triclinic RbY$_{7}$Te$_{20}$ in P$\bar{1}$, No. 2 by ML-r2SCAN+rVV10 => mean lattice thermal conductivity with one isotope of each element at 300 K by the Boltzmann equation in r2SCAN 0.81 W/(m K)
tetragonal palladium(II) sulfide (PdS) in P4$_{2}$/m, No. 84, Sr$_\text{S}$ defect by ML-HSE06 (remark: further charges may be stable) => transition level above valence band (+1/0) 0.63 eV
amorphous Ti85Mg15 oxide by ML-r2SCAN with HSE06's shift (remark: a learned potential made the glass; this method failed a lab check) => predicted Tauc gap 4.07 eV
CuS/BeTe(001) contact by ML-r2SCAN => interface energy 0.25 J/m²